Estimated by a model fitted to DFT

Compound; Space group; Case; Method; Remark; Result
zircon, ZrSiO4; -; complex of a Zn_Si substitution and a H_i interstitial; ML-HSE06; -; binding energy (positive if they attract) (between neutral defects) 5.68 eV
zinc-blende AlAs; -; Se_As–V_As pair in charge state 0; ML-predicted HSE06; -; kinetic barrier to long-range diffusion 2.75 eV
monoclinic HfO2; -; substitutional Sn on the Hf site in the first coordination shell of one P atom in place of a host O atom; ML-HSE06; -; complex binding energy with E_F at mid-gap 0.83 eV
Si; Fd-3m; 0 state of mobile interstitial Zr, diamond-cubic; ML-r2SCAN; -; migration energy 2.21 eV
wurtzite ZnO; -; Li_Zn-Si_O pair; surrogate HSE06; -; binding energy of the pair in charge state 0 1.23 eV
sapphire (Al2O3); -; F occupying one O site and one Ca atom in place of a host Al atom side by side; surrogate HSE06; shallow levels aren't counted; +1/0 level relative to the VBM 0.66 eV
bulk hexagonal BN; -; nearest-neighbor pair of La replacing a B atom and B at a N site; ML-estimated HSE06; shallow levels aren't counted; thermodynamic +1/0 level above the valence band 2.19 eV
monoclinic ZrO2; -; complex of an extra F atom between lattice sites and a vacancy on the Zr sublattice at nearest-neighbour separation; ML-estimated HSE06; -; binding energy evaluated at the conduction band's bottom 0.09 eV